Machine-learning estimates, not calculations

With ML-predicted hybrid DFT (HSE06), we obtain for Lu on Ga's site next to Si on P's site in zinc-blende GaP (space group F-43m) (remark: shallow levels aren't counted) a charge-state transition level (0/-) under the CBM of 1.97 eV. Calculations on Zn on Si's site next to interstitial Na in diamond cubic Si (space group Fd-3m) with ML-hybrid DFT (HSE06) (remark: shallow levels aren't counted) yield a charge-state transition level (0/-) under the CBM of 0.88 eV.